Estimates for ideal, clean interfaces

With ML-r2SCAN+rVV10, we obtain for Cu(111) on top of Y-ended YB2(11−21) (aluminium diboride structure) (remark: this method has passed no lab check, and failed one on pairs that react) a work of separation of 2.15 J/m².